Values estimated by a neural network for real and hypothetical materials (not first-principles results):

## monoclinic Pd3Mg9La (space group C2/m, No. 12)
ML-r²SCAN results
Drude plasma frequency calculated with r2SCAN: 3.84 eV

## tetragonal CoMn3Sc6Zr5 (space group I4/mmm, No. 139)
ML-r²SCAN results
free-carrier plasma frequency: 2.21 eV

## HfBeIn2Cu4Pb2 (space group P1)
ML-r²SCAN results
free-carrier plasma frequency: 3.82 eV

## LaMn2Si2Ir7Pt (space group Cm)
ML-r²SCAN results
free-carrier plasma frequency: 2.22 eV